Approximate values: calculated results with some random noise added.

Our approximate r²SCAN estimate of the energy at the In site in the seventh atomic layer of InP relative to the main interface site for a substitutional Mg impurity (Al or In site) at the In0.5Al0.5As/InP(001) interface (1.43×10¹⁴ per cm²) is about 0.10 eV.
The approximate HSE06 number for the relative energy (Ga site in the 2nd atomic layer of GaAs vs. main interface site) of a substitutional Si impurity (Al or Ga site) at the AlAs/GaAs(001) interface (1.56×10¹⁴ per cm²) is about 0.0 eV.
As for P incorporated on the As sublattice at the Al0.5Ga0.5As-on-GaAs(001) interface (1.56×10¹⁴ per cm²), the relative energy when substituting for As in the first GaAs atomic layer (main interface site = 0) with approximate HSE06 comes out at about 0.01 eV.
For N in place of Ge or Si at the interface of Ge on Si0.25Ge0.75(001) (1.59×10¹⁴ per cm²) (remark: another sort of site lies lower; the alloy is an ordered stand-in), the relative energy (Ge site in the 2nd atomic layer of Si0.25Ge0.75 vs. main interface site) expected from approximate HSE06 is 0.03 eV.
